Estimates, from a fitted model

For each compound: ML-estimated melting point [K]; ML-estimated thermal conductivity [W/(m K)]
Sr3BN3: 1500 3.4
PdBr (Pm3̄m): 770 12
Cd₂Ge: 710 12
ScI₃: 1000 1.2
Nb₃Si₂: 2700 25
AgHoS3Sr: 1600 1.2
Li₄PbS₃: 1300 1.9
P₂Sc: 1600 11
NiIrF6: 850 3.3
AlCo₃S₄Se: 1400 3.7
CoIn: 1300 25
AlNiBi₄S₈: 1100 0.71
Li2Al2Te4PtSe2: 1100 1.1
Se3F2: 440 1.2
CoGe₂: 1200 33
K₃GaCl₆: 780 0.9